| crystal | space group | theory | result |
|---|---|---|---|
| MnSnPbO6 | P42nm | ML-r2SCAN+U and HSE06 | optical permittivity ε_opt 5.70 |
| Cu3Mg3(AsO4)4 | P21/c | ML-HSE06 | optical permittivity ε_opt 3.18 |
| Ca3MgHf2O8 | P21/c | ML-HSE06 | optical permittivity ε_opt 3.62 |
| Rb3NaS2 | Ibam | ML-r2SCAN | high-frequency dielectric constant ε_∞ (r2SCAN) 3.17 |
| Pb4Hf3GeO12 | R3m | ML-HSE06 | optical permittivity ε_opt 5.14 |
| Li2CaSr2Te4 | R-3m | ML-r2SCAN | optical permittivity ε_opt 5.28 |
| BiHgSe2I | C2/m | ML-HSE06 | optical permittivity ε_opt 9.4 |
| SrSb2O4 | R-3m | ML-HSE06+D3 | optical permittivity ε_opt 3.74 |